These calculated values have been blurred a little, so none is exact

Crystal  System  Method  Remark  Migration energy (in all three dimensions) [eV]
SiC  Si-site Al with an adjacent Si vacancy carrying total charge -1, 3C  approximate HSE06  The program warned of excitonic_instability at the lowest form or on the highest hop, so an electronic state may not be the lowest; At the highest saddle the closed shell isn't the lowest electronic state; If the spin changes on the way, to 2 unpaired electrons, the barrier in r2SCAN could be as low as 4.79 eV; If the spin changes on the way, to 2 unpaired electrons, the barrier in HSE06 could be as low as 5.42 eV  6.06